In place of calculations or measurements, all entries below give a machine-learned model's estimate of what the named method would yield. Some random noise has been added.

At the ML-predicted r2SCAN level, the film-substrate work of separation (including relaxation, with the impurity remaining on the surface where it is more stable) for the W(110)/MoN(101̄1) interface with 4.7 chlorine atoms per square nanometre (remark: not checked against measurements) is about 0.4 J m⁻².
The ML-predicted r2SCAN+rVV10 result for the relaxed separation energy per unit area of an interface holding 6.3 atoms of oxygen per square nanometre between In(101) and NbSi₂(0001) (remark: this method has passed no lab check, and failed one on pairs that react) is 1.00 J m⁻².
For the association energy (neutral defects, energy cost of separating the pair) for Hf_Si-Se_Si in zinc-blende GeSi (F-43m, No. 216, ordered alloy phase), the ML-predicted HSE06 value is 0.5 eV.
Note that the ML-predicted r2SCAN relaxed separation energy per unit area for the Ru(0001)/Ta₂O₅(100) boundary decorated with chlorine at an areal density of 12.5 nm^-2 (remark: not checked against measurements) is about 0.2 J m⁻².
ML-predicted HSE06 predicts the binding energy (neutral defects, positive if bound) for a Ge substitutional on Zn paired with Co in an interstitial position in zinc-blende SeZn (F-43m) to be 1.61 eV.
For the O_i defect at an interface site in the Cd/SiGe(110) stack (remark: an idealized interface), ML-predicted r2SCAN gives the energy of segregation (dopant at the optimal interface site minus dopant in the semiconductor) as -1.41 eV.
According to ML-predicted r2SCAN, the interface segregation energy for substitutional selenium at the interface of Si(111) with an overlayer of LaGe (remark: an idealized interface) equals -3.12 eV.
The table lists the ML-predicted HSE06 complex binding energy for neutral pair from neutral constituents (isolated defects minus complex) for Fe on Ge's site next to Si on O's site in rutile GeO2 (P42/mnm) as about 1.2 eV.
We consider the F-W pair (F_{i}–W_{i}) in diamond-cubic Ge (#227), for which the ML-predicted HSE06 binding energy (isolated defects minus complex) for neutral defects is about 0.50 eV.
With the ML-predicted HSE06 functional, the association energy for neutral pair from neutral constituents (energy released on pairing) for the complex formed by zinc-site barium and the nickel interstitial in zinc-blende ZnSe works out to 0.8 eV.
What does ML-predicted HSE06 give for the binding energy (positive if they attract) (between neutral defects) of C on O's site next to Zn on La's site in hexagonal La2O3 (P-3m1)? about 0.12 eV.
Property: interfacial segregation energy (energy at the preferred interface site, taking the semiconductor interior as zero); system: aluminum at an interstitial site at the interface that SiGe(110) forms with V₅Si₃ (remark: an idealized interface); ML-predicted r2SCAN value: -2.66 eV.
